the BeZr–amorphous ZrO2 interface was studied in ML-r2SCAN meta-GGA (remark: a learned potential made the glass), where its work of adhesion W_ad for rigid separation equals 4.09 J/m².
Within ML-r2SCAN meta-GGA, Sc3Os on amorphous Al2O3 with 2 O/nm² between them (remark: a learned potential made the glass) is found to have a work of adhesion W_ad for rigid separation of 3.62 J/m².
the crystalline Ta3HfC4–amorphous Al2O3 interface, with 2 O/nm² at the interface was studied in ML-r2SCAN meta-GGA (remark: a learned potential made the glass), where its work of adhesion W_ad for rigid separation equals 3.17 J/m².
the SrTl–amorphous Al2O3 interface was studied in ML-r2SCAN meta-GGA (remark: a learned potential made the glass), where its work of adhesion W_ad for rigid separation equals 1.91 J/m².
the ZrV–amorphous ZrO2 interface was studied in ML-r2SCAN meta-GGA (remark: a learned potential made the glass), where its work of adhesion W_ad for rigid separation equals 4.17 J/m².
the crystalline HfPt–amorphous Al2O3 interface was studied in ML-r2SCAN meta-GGA (remark: a learned potential made the glass), where its work of adhesion W_ad for rigid separation equals 3.57 J/m².
Within ML-r2SCAN meta-GGA, Zn3Tl on amorphous SiO2 (remark: a learned potential made the glass) is found to have a work of adhesion W_ad for rigid separation of 0.06 J/m².
Within ML-r2SCAN meta-GGA, the Mn–amorphous ZrO2 interface (remark: a learned potential made the glass) is found to have a work of adhesion W_ad for rigid separation of 3.01 J/m².
Within ML-r2SCAN meta-GGA, the Pd–amorphous Al2O3 interface, with 4.5 O/nm² at the interface (remark: a learned potential made the glass) is found to have a work of adhesion W_ad for rigid separation of 1.61 J/m².
the crystalline Ta3Au–amorphous ZrO2 interface, with 7 O/nm² at the interface was studied in ML-r2SCAN meta-GGA (remark: a learned potential made the glass), where its work of adhesion W_ad for rigid separation equals 3.05 J/m².
Within ML-r2SCAN meta-GGA, the crystalline Mo3CdC4–amorphous HfO2 interface, with 4.5 O/nm² at the interface (remark: a learned potential made the glass) is found to have a work of adhesion W_ad for rigid separation of 2.81 J/m².
largely disordered ScTa on amorphous ZrO2 was studied in ML-r2SCAN meta-GGA (remark: a learned potential made the glass), where its work of adhesion W_ad for rigid separation equals 4.92 J/m².
the crystalline NbTa–amorphous SiO2 interface was studied in ML-r2SCAN meta-GGA (remark: a learned potential made the glass), where its work of adhesion W_ad for rigid separation equals 2.57 J/m².
the CaPd–amorphous HfO2 interface was studied in ML-r2SCAN meta-GGA (remark: a learned potential made the glass), where its work of adhesion W_ad for rigid separation equals 2.39 J/m².
Within ML-r2SCAN meta-GGA, the CdW–amorphous HfO2 interface (remark: a learned potential made the glass) is found to have a work of adhesion W_ad for rigid separation of 0.81 J/m².
the crystalline Ni3Al–amorphous HfO2 interface, with 4.5 O/nm² at the interface was studied in ML-r2SCAN meta-GGA (remark: a learned potential made the glass), where its work of adhesion W_ad for rigid separation equals 3.21 J/m².
CoNi on amorphous HfO2 was studied in ML-r2SCAN meta-GGA (remark: a learned potential made the glass), where its work of adhesion W_ad for rigid separation equals 1.99 J/m².
CoSn on amorphous ZrO2 was studied in ML-r2SCAN meta-GGA (remark: a learned potential made the glass), where its work of adhesion W_ad for rigid separation equals 0.40 J/m².
Within ML-r2SCAN meta-GGA, the crystalline Ta3Mo–amorphous Al2O3 interface (remark: a learned potential made the glass) is found to have a work of adhesion W_ad for rigid separation of 3.05 J/m².
the Tc3Cu–amorphous HfO2 interface, with 7 O/nm² at the interface was studied in ML-r2SCAN meta-GGA (remark: a learned potential made the glass), where its work of adhesion W_ad for rigid separation equals 2.63 J/m².
Within ML-r2SCAN meta-GGA, PdMo on amorphous SiO2 (remark: a learned potential made the glass) is found to have a work of adhesion W_ad for rigid separation of 0.57 J/m².
the crystalline RuW–amorphous Al2O3 interface was studied in ML-r2SCAN meta-GGA (remark: a learned potential made the glass), where its work of adhesion W_ad for rigid separation equals 2.39 J/m².
Within ML-r2SCAN meta-GGA, the Y3Sb–amorphous HfO2 interface (remark: a learned potential made the glass) is found to have a work of adhesion W_ad for rigid separation of 3.31 J/m².
the Tc3La–amorphous ZrO2 interface was studied in ML-r2SCAN meta-GGA (remark: a learned potential made the glass), where its work of adhesion W_ad for rigid separation equals 3.07 J/m².
Within ML-r2SCAN meta-GGA, the crystalline Mo3ZrN4–amorphous SiO2 interface (remark: a learned potential made the glass) is found to have a work of adhesion W_ad for rigid separation of 1.07 J/m².
crystalline TiHfN2 on amorphous Al2O3 was studied in ML-r2SCAN meta-GGA (remark: a learned potential made the glass), where its work of adhesion W_ad for rigid separation equals 1.68 J/m².
the CoY–amorphous SiO2 interface was studied in ML-r2SCAN meta-GGA (remark: a learned potential made the glass), where its work of adhesion W_ad for rigid separation equals 2.18 J/m².
Within ML-r2SCAN meta-GGA, the crystalline Mo3TiC4–amorphous HfSiO4 interface (remark: a learned potential made the glass) is found to have a work of adhesion W_ad for rigid separation of 0.76 J/m².
the largely disordered BeRh–amorphous Al2O3 interface, with 4.5 O/nm² at the interface was studied in ML-r2SCAN meta-GGA (remark: a learned potential made the glass), where its work of adhesion W_ad for rigid separation equals 3.29 J/m².
Within ML-r2SCAN meta-GGA, the Nb3Ga–amorphous Al2O3 interface (remark: a learned potential made the glass) is found to have a work of adhesion W_ad for rigid separation of 1.62 J/m².
Fe3Hf on amorphous ZrO2 with 7 O/nm² between them was studied in ML-r2SCAN meta-GGA (remark: a learned potential made the glass), where its work of adhesion W_ad for rigid separation equals 3.45 J/m².
the crystalline MoNi–amorphous ZrO2 interface was studied in ML-r2SCAN meta-GGA (remark: a learned potential made the glass), where its work of adhesion W_ad for rigid separation equals 2.78 J/m².